# Learned estimates of DFT results for known or invented materials (not first-principles results)

When Rb₂SrSn₂Te₄ [No. 12] is calculated with ML-r2SCAN+rVV10 shifted to the HSE06 gap, the direct contribution to the absorption coefficient at 589 nm is 17 per μm.